Properties predicted by machine learning:

[ML-r2SCAN+U] Ni2Sc2O5 [P-1, no. 2]: predicted band gap = 3.30 eV
[ML-r2SCAN meta-GGA] Sc4AlZn12 [Fm-3m, no. 225]: predicted band gap = 0.00 eV
[ML-r2SCAN meta-GGA] La5As4P [I4/m, no. 87]: predicted band gap = 0.00 eV
[ML-rev-vdW-DF2] Li4Mn4TlGa2Fe3Te13 [P4/mmm, no. 123]: predicted band gap = 0.00 eV
[ML-r2SCAN+rVV10] C7H6P2S3 [I4122, no. 98]: predicted band gap = 2.77 eV
[ML-r2SCAN+U] Ca2CuMoO6 [P21/c, no. 14]: predicted band gap = 1.62 eV
[ML-r2SCAN meta-GGA] Y2Ge3N4 [P-4m2, no. 115]: predicted band gap = 0.00 eV
[ML-r2SCAN+U+rVV10] Mo3SF7 [P3m1, no. 156]: predicted band gap = 3.36 eV
[ML-r2SCAN+U+rVV10] CsKMnCl4 [P21/m, no. 11]: predicted band gap = 4.71 eV
[ML-r2SCAN meta-GGA] Ni2MgSi [I4/mmm, no. 139]: predicted band gap = 0.00 eV
[ML-r2SCAN+rVV10] KRbPd3 [P-1, no. 2]: predicted band gap = 0.00 eV
[ML-r2SCAN+rVV10] RbAg3Te2 [P-1, no. 2]: predicted band gap = 0.57 eV
[ML-r2SCAN meta-GGA] Pd2AuGe2 [C2/m, no. 12]: predicted band gap = 0.00 eV
[ML-r2SCAN meta-GGA] Na3Cd2PbO6 [C2/m, no. 12]: predicted band gap = 0.00 eV
[ML-r2SCAN+U] Hf3FeGe3P3BrO20 [P21]: predicted band gap = 2.95 eV
[ML-r2SCAN+rVV10] Ca2SnSe4 [Pbam]: predicted band gap = 0.36 eV
[ML-r2SCAN meta-GGA] V6IrGe [Pm-3, no. 200]: predicted band gap = 0.00 eV
[ML-r2SCAN meta-GGA] SrAl2SiO6 [P21/c, no. 14]: predicted band gap = 5.08 eV
[ML-r2SCAN meta-GGA] Hf3In3Al [Imm2]: predicted band gap = 0.00 eV
[ML-r2SCAN meta-GGA] Nd3InS6 [Pnnm, no. 58] (remark: 4f levels left out): predicted band gap = 1.20 eV
[ML-r2SCAN meta-GGA] pseudo-hollandite TlCr5Se8: predicted band gap = 0.44 eV
[ML-r2SCAN meta-GGA] TiMnH [P4/nmm]: predicted band gap = 0.00 eV
[ML-r2SCAN meta-GGA] Ga6IrAu [P-1]: predicted band gap = 0.00 eV
[ML-r2SCAN+rVV10] NaNbSe3 [Cmcm, no. 63]: predicted band gap = 0.00 eV
[ML-r2SCAN+rVV10] C44H32 [P-1, no. 2]: predicted band gap = 2.58 eV
[ML-r2SCAN+rVV10] RbKI2 [R-3m, no. 166]: predicted band gap = 4.45 eV
[ML-r2SCAN meta-GGA] Cs2KThH6 [P21]: predicted band gap = 0.56 eV
[ML-r2SCAN meta-GGA] ZnHf(PO4)2 [Amm2, no. 38]: predicted band gap = 4.79 eV
[ML-r2SCAN meta-GGA] Zr2TlFe3Te4 [P4/mmm, no. 123]: predicted band gap = 0.00 eV
[ML-r2SCAN meta-GGA] ThCo5Ru3 [Pnma]: predicted band gap = 0.00 eV
[ML-r2SCAN+rVV10] RbPt2Te3 [R-3m, no. 166]: predicted band gap = 0.69 eV
[ML-r2SCAN+rVV10] RhTaMoO7 [P63mc]: predicted band gap = 1.33 eV